Machine-learning estimates, not calculations

1. β-Ga2O3, complex of Na at a Ga site and the O vacancy: surrogate HSE06 reaction energy gain for Na_Ga(-1) + v_O(+2) → Na_Ga–v_O(+1) 1.87 eV
2. diamond cubic Si, one Fe atom in an interstitial position with an extra Na atom between lattice sites as its nearest neighbour: ML-predicted HSE06 binding energy for all-neutral constituents 0.15 eV
3. wurtzite AlN, single Sn atom replacing Al next to Sc substituting for Al: ML-estimated HSE06 equilibrium binding energy at the valence band's top -0.02 eV
4. hexagonal La2O3, magnesium replacing a lanthanum atom next to interstitial copper: ML-HSE06 binding energy of the 0 complex 0.72 eV
5. polar orthorhombic HfO2 [Pca21], C substituting for O adjacent to S on the O sublattice: ML-HSE06 binding energy for C_O(+1) + S_O(0) → C_O–S_O(+1) 1.65 eV
6. 4H-SiC [P63mc], Cl on C's site next to S on Si's site: ML-estimated HSE06 neutral-state association energy 2.29 eV
7. theta-Al2O3, 1NN complex of substitutional Ga on the Al site with substitutional P on the O site: estimated HSE06 binding energy with the Fermi level at the valence band's top 0.32 eV
8. monoclinic ZrO2 [P21/c], Hf on Zr's site next to interstitial Cl: ML-HSE06 binding energy for Hf_Zr(0) + Cl_i(+1) → Hf_Zr–Cl_i(+1) 0.04 eV
9. β-Si3N4, Hf on Si's site next to interstitial Mn: surrogate HSE06 binding energy (positive if they attract) (Fermi level at the valence band's top) 0.35 eV
10. alpha-quartz SiO2 [P3221], nearest-neighbor pair of sulfur substituting for oxygen and lithium on the silicon site: ML-predicted HSE06 stabilization energy of the pair in Li_Si(+1) + S_O(+2) → Li_Si–S_O(+3) 7.92 eV
11. SiGe, ordered as zinc blende (the real alloy is random), N_Ge-H_i complex: ML-estimated HSE06 equilibrium binding energy at the conduction band's bottom 1.11 eV
12. Hf0.5Zr0.5O2 in hafnia's polar orthorhombic form, with Hf and Zr in alternate (001) planes, nearest-neighbour pair of the Na-on-Hf substitution and Ag on the Hf sublattice: estimated HSE06 binding energy of the neutral pair 1.12 eV
13. cubic BN, nearest-neighbor pair of an In atom occupying a B site and substitutional Ga on the B sublattice: ML-estimated HSE06 complex binding energy for total charge -1 -0.2 eV